Neural-network predictions for possibly hypothetical materials (not first-principles results)

Within ML-HSE06 hybrid DFT, an orthorhombic CdPtO3(011) slab in Cmcm (from the bulk band edges) is found to have an E_vac − E_VBM of 7.19 eV.
Within ML-r2SCAN meta-GGA, a tetragonal Sr3Lu2O6(001) slab in I4/mmm (from the bulk band edges) is found to have an E_vac − E_VBM of 4.63 eV.
Within ML-r2SCAN+rVV10, the (100) surface of KGaP2S7 in C2 (from the bulk band edges) is found to have an E_vac − E_VBM of 6.17 eV.
a hexagonal CdMnO3(10-12) slab in P63/mmc (from the bulk band edges) was studied in ML-HSE06 hybrid DFT, where its E_vac − E_VBM equals 7.62 eV.
The (100) surface of Sc10V4O25 in I-4 (from the bulk band edges) was studied in ML-r2SCAN+U, where its E_vac − E_VBM equals 7.01 eV.
Within ML-HSE06 hybrid DFT, the (001) surface of SrGeS3 in C2/m (from the bulk band edges) is found to have an E_vac − E_VBM of 5.56 eV.
a monoclinic Sr2CoGe2O7(001) slab in C2/c (from the bulk band edges) was studied in ML-r2SCAN+U, where its E_vac − E_VBM equals 4.70 eV.
Within ML-r2SCAN meta-GGA, the (01-1) surface of C16H12O in P-1 (from the bulk band edges) is found to have an E_vac − E_VBM of 5.25 eV.
a triclinic Ti4BeZnP4O20(1-32) slab in P1 (from the bulk band edges) was studied in ML-r2SCAN meta-GGA, where its E_vac − E_VBM equals 8.15 eV.
The (001) surface of CuZn2(AsS4)2 in P-1 (from the bulk band edges) was studied in ML-r2SCAN meta-GGA, where its E_vac − E_VBM equals 6.20 eV.
Within ML-r2SCAN meta-GGA, an orthorhombic Ta2Be3S8(110) slab in Pbam (from the bulk band edges) is found to have an E_vac − E_VBM of 6.16 eV.
a hexagonal BaYCu3GaO7(10-10) slab in P63mc (from the bulk band edges) was studied in ML-HSE06 hybrid DFT, where its E_vac − E_VBM equals 5.73 eV.